Surrogate-model predictions

c-Si, substitutional Pd on the Si site next to N at a site normally held by Si | estimated HSE06 | binding energy in the neutral charge state 1.55 eV
4H-SiC, first-neighbour pair formed by the Sn-on-C substitution and Al occupying one C site | surrogate HSE06 (remark: shallow levels aren't counted) | transition level for +3/+2 relative to the VBM 0.07 eV
BAs (space group F-43m), Zr_B with a neighbouring V_B with charge -2, zinc-blende | estimated r2SCAN | migration enthalpy 3.73 eV
Hf0.5Zr0.5O2 in hafnia's polar orthorhombic form, with Hf and Zr in alternate (001) planes, Se on O's site next to W on Hf's site | ML-predicted HSE06 (remark: shallow levels aren't counted) | transition level above valence band (+4/+2) 1.37 eV
hexagonal La2O3, mobile interstitial Ga in the -1 charge state | ML-predicted HSE06 | migration barrier 0.84 eV
sinoite (Si2N2O), chlorine on the oxygen site paired with phosphorus in place of one silicon atom | ML-estimated HSE06 | binding energy, neutral complex from neutral partners 3.71 eV
ZrO2, interstitially diffusing Fe in the +1 charge state, tetragonal | ML-predicted HSE06 | hopping barrier for long-range diffusion 1.46 eV
beta-Ga2O3, missing gallium atom next to a lithium interstitial | surrogate HSE06 | complex binding energy with E_F at mid-gap 2.8 eV
wurtzite GaN, Be on Ga's site next to Si on N's site | ML-estimated HSE06 (remark: shallow levels aren't counted) | transition level for 0/-1 relative to the VBM 1.75 eV
wurtzite AlN (space group P63mc), Co interstitial beside interstitial Co | estimated HSE06 | binding energy (positive if they attract) (between neutral defects) 0.88 eV
HfO2 (space group Pca21), nearest-neighbor pair of an O interstitial and an extra, interstitial K atom | surrogate HSE06 | complex binding energy for total charge -1 0.81 eV
2H-WS2, N-on-S substitution adjacent to a single Se atom replacing S | ML-predicted HSE06 | Fermi-level-dependent binding energy at mid-gap 0.04 eV
CuAu-I ordered InGaAs2 (space group P-4m2), Na_Ga substitutional defect with a single C atom replacing As as its nearest neighbour, an ordered alloy | ML-estimated HSE06 | binding energy (positive if they attract) (Fermi level at the conduction band's bottom) -0.34 eV
ZnTe (space group F-43m), substitutional fluorine on the tellurium sublattice next to an extra, interstitial hydrogen atom | ML-estimated HSE06 | complex binding energy for total charge -2 0.55 eV
ZnSe (space group F-43m), C on interstitial sites in charge state +2, zinc-blende | surrogate r2SCAN | rate-limiting migration barrier 0.88 eV
ZB InP, Sb on In's site next to interstitial Li | ML-estimated HSE06 | equilibrium binding energy at mid-gap -0.48 eV